Rough figures, taken from calculations and perturbed at random

approximate HSE06 gives the Ti-on-Hf substitution directly beside the Hf monovacancy in polar orthorhombic HfO2 (remark: Ti_Hf–v_Hf(+2) can rearrange into a lower defect; the host may rearrange around Ti_Hf–v_Hf(+2); the host may rearrange around Ti_Hf–v_Hf(0); Ti_Hf–v_Hf can rearrange into a lower defect) a ε(+2/0) − E_V of 0.53 eV.